Estimated by a model fitted to DFT

1. WO2 (111) (tugarinovite type) covered by Ag (111): ML-r2SCAN+rVV10 (remark: this method has passed no lab check, and failed one on pairs that react) W_sep 1.2 J/m²